Learned estimates of DFT results for known or invented materials (not calculations):

Within ML-r²SCAN, the (112) facet of Fe6TaO8 (space group I422, tetragonal) is found to have an ionization potential of 4.02 eV.

Li2CdPS3N (space group Pmn21, orthorhombic) was studied in ML-r2SCAN, without spin-orbit coupling, over all directions, where its mean electron mass equals 0.55 electron masses.

Na2Mg5InSn2 (space group P63/mmc, hexagonal) was studied in ML-r²SCAN, where its energy of formation equals -0.18 eV per atom.

Within ML-r²SCAN, the neutral Mo vacancy (V_Mo) in Cu3MoO6 (space group R3, rhombohedral) (Mo-rich) is found to have a defect formation energy of 10.94 eV.

Within ML-RPBE, the (001) surface of Pd2ZnSi (space group Cmcm) is found to have an adsorption energy of O by RPBE of 0.14 eV.

Lu2(CN2)3 (space group R-3c) was studied in ML-r²SCAN, where its mean electron mass equals 1.66 electron masses.

Within ML-r2SCAN with HSE06 band edges, CuS on ZnSe(001) (remark: this method failed a lab check) is found to have an electron barrier of 1.59 eV.

Within an ML model of the study of a defect (r2SCAN, against HSE06's band edges, with one trapped carrier's self-interaction removed), H at an interstitial site (H_i) in Be2Ga3BO8 (space group R3, rhombohedral) (remark: further charges may be stable) is found to have a defect's formation energy in mid-gap, under the growth that favours it of 0.68 eV.

TmHfZr7Se7 (space group P-3m1) was studied in ML-r²SCAN, where its plasma frequency equals 3.08 eV.

S8H7CdFO6 (space group Pbcm, orthorhombic) was studied in ML-r2SCAN+rVV10, where its mean electron mass equals 3.9 electron masses.

Within ML-r2SCAN+rVV10 with HSE06 band edges, a Cu3Au(111)/ZnAl2O4(001) stack is found to have an electron barrier of 2.74 eV.

Pu3Ti4Pb3O6F22 (space group R-3m, rhombohedral) was studied in ML-r2SCAN+U+rVV10, where its predicted band gap equals 1.45 eV.

Ag4PbHg2SnS8 (space group P-4, tetragonal) was studied in ML-r2SCAN+rVV10, where its shear modulus equals 12.0 GPa.

Within ML-r²SCAN, CaLa2Ga10O19 (space group C2, monoclinic) is found to have a hole mass of 6.2 m_e.

Within ML-PBEsol, the (133) facet of Sc6SiIn2 (space group Amm2, orthorhombic) is found to have a surface energy of 1.33 J/m².

Within ML-r2SCAN+rVV10, the (010) surface of K3YAs2S8 (space group C2/c) is found to have a surface energy of 0.31 J/m².

Within ML-r²SCAN, the (100) facet of Y7O5F11 (space group C2, monoclinic) (from the bulk band edges) is found to have an ionization potential of 6.67 eV.

The (21-34) surface of Ta6GaAl (space group R-3) was studied in ML-r²SCAN, where its work function equals 4.06 eV.

The (100) surface of Zn3Sn (space group Fm-3m) was studied in ML-r²SCAN, where its surface energy equals 0.41 J/m².

Within ML-r2SCAN+rVV10, melt-quenched amorphous zinc silicon oxide (Si/(Zn+Si) = 0.14) (remark: a learned potential made the glass) is found to have a density of 4.98 g/cm³.

Within ML-r2SCAN+rVV10, Ba4Na6LiSn2Pd6 (space group I4/mmm, tetragonal) is found to have a predicted band gap of 0.00 eV.

Within ML-HSE06 + SOC, the Al0.75Ga0.25As0.375Sb0.625–ZnSe1−xTex (x = 0.1875) heterointerface, (001) orientation, at the in-plane lattice constant of In0.5Al0.5As (remark: this method failed a lab check) is found to have an electron barrier from the first layer into the second of -0.45 eV.

Within ML-r2SCAN+rVV10, F-43m BP(100) on F-43m ZnSe(110) (remark: this method failed a lab check) is found to have a work of separation of 1.17 J/m².

A dilute Sn solute in Zr (space group P63/mmc) was studied in ML-r²SCAN, where its heat of solution from its element equals -1.29 eV.